glassy calcium-boron-phosphorus-carbon (34 at.% Ca, 12 at.% B, 7 at.% P and 47 at.% C) | ML-r²SCAN (remark: a learned potential made the glass; the modulus is about 15% above a fully relaxed glass's) | Young's modulus: 58 GPa
glassy Si16.2In13.6Al7O63.2 | ML-r2SCAN+rVV10 (remark: a learned potential made the glass) | Young's modulus: 89 GPa
glassy Si28.4Ba9.5O54.1N8.1 | ML-r2SCAN+rVV10 (remark: a learned potential made the glass) | Young's modulus: 66 GPa
glassy Al15.3Ta11.2Te7.5O66 | ML-r2SCAN+rVV10 (remark: a learned potential made the glass) | Young's modulus: 90 GPa
glassy Bi45.3Al3.4O7.7N43.6 | ML-r2SCAN+rVV10 (remark: a learned potential made the glass) | Young's modulus: 41.6 GPa
glassy silicon-antimony-selenium (28 at.% Si, 22 at.% Sb and 50 at.% Se) | ML-r2SCAN+rVV10 (remark: a learned potential made the glass) | Young's modulus: 19.0 GPa
glassy hafnium-tellurium-sulfur (24 at.% Hf, 65 at.% Te and 11 at.% S) | ML-r2SCAN+rVV10 (remark: a learned potential made the glass) | Young's modulus: 27.5 GPa
amorphous Ga38Sn32In30 oxide | ML-r2SCAN+rVV10 (remark: a learned potential made the glass) | Young's modulus: 120 GPa
melt-quenched amorphous cobalt-nickel-gallium-carbon (62 at.% Co, 23 at.% Ni, 9 at.% Ga and 6 at.% C) | ML-r²SCAN (remark: a learned potential made the glass; the modulus is about 15% above a fully relaxed glass's) | Young's modulus: 139 GPa
amorphous Zn53Sn18Ga15Cr14 oxide | ML-r2SCAN+rVV10 (remark: a learned potential made the glass) | Young's modulus: 100 GPa
glassy gallium-germanium-arsenic (8 at.% Ga, 44 at.% Ge and 48 at.% As) | ML-r2SCAN+rVV10 (remark: a learned potential made the glass) | Young's modulus: 57 GPa
melt-quenched amorphous iron-yttrium-antimony-boron (45 at.% Fe, 28 at.% Y, 21 at.% Sb and 6 at.% B) | ML-r²SCAN (remark: a learned potential made the glass; the modulus is about 15% above a fully relaxed glass's) | Young's modulus: 70 GPa